Predictions of a model fitted to DFT for known or invented materials (not calculations):

Formula  Symmetry  Case  Theory  Remark  Result
AuCuIn4  I422, #97  -  ML-DFT-r2SCAN  -  K0 71 GPa
Nb3InB2  P63/mmc, #194  -  ML-DFT-r2SCAN  -  modulus of elasticity in shear 115 GPa
Zn2BPN4  Pc, #7  N_i defect  ML-r²SCAN with HSE06 band edges  further charges may be stable  (0/+) donor level above the valence band 1.57 eV
Zr2CoAl3  P63/mmc, #194  (10-12) facet  ML-DFT-r2SCAN  -  work function 3.82 eV